Surrogate-model predictions

## PdS(001)/RbPrSe2(10-14)
ML-estimated r2SCAN+rVV10 results
work of separation: 0.97 J/m²

## P63/mmc Ti3SiC2(0001) on Pm-3m TiIr3(110)
ML-estimated r2SCAN+rVV10 results
work of separation: 5.9 J/m²